Within ML-r2SCAN+rVV10 with HSE06 band edges, the nickel monoaluminide (110)–corundum-structured alumina(0001) interface is found to have an Ec − EF at the interface of 4.75 eV.
the copper(111)–zinc aluminate (001) interface was studied in ML-r2SCAN+rVV10 with HSE06 band edges, where its Ec − EF at the interface equals 2.64 eV.
the silver(111)–Sn-ended strontium stannate (010) interface was studied in ML-r2SCAN+rVV10 with HSE06 band edges, where its Ec − EF at the interface equals 1.04 eV.
Pd(111) on LaOCl(001) (matlockite structure) was studied in ML-r2SCAN+rVV10 with HSE06 band edges, where its Ec − EF at the interface equals 2.24 eV.
Within ML-r2SCAN+rVV10 with HSE06 band edges, the iron(110)–boron oxide (01−11) interface is found to have an Ec − EF at the interface of 3.29 eV.
the CuPd(110)–beryllium aluminate (100) interface was studied in ML-r2SCAN+rVV10 with HSE06 band edges, where its Ec − EF at the interface equals 5.52 eV.
Within ML-r2SCAN+rVV10 with HSE06 band edges, the antimony(0001)–aluminum nitride (10−10) interface is found to have an Ec − EF at the interface of 3.17 eV.
the hafnium(0001)–Ti-ended calcium titanate (010) interface was studied in ML-r2SCAN+rVV10 with HSE06 band edges, where its Ec − EF at the interface equals 0.17 eV.
CuPd(110) on MgTiO3(10−14) (ilmenite structure) was studied in ML-r2SCAN+rVV10 with HSE06 band edges, where its Ec − EF at the interface equals 1.49 eV.
Within ML-r2SCAN+rVV10 with HSE06 band edges, Pt(111) on CaF2(110) (fluorite structure) is found to have an Ec − EF at the interface of 5.62 eV.
the lead(001)–zinc metatitanate (0001) interface was studied in ML-r2SCAN+rVV10 with HSE06 band edges, where its Ec − EF at the interface equals 1.87 eV.
Within ML-r2SCAN+rVV10 with HSE06 band edges, NiAl(110) on MgO(001) (rock salt structure) is found to have an Ec − EF at the interface of 3.59 eV.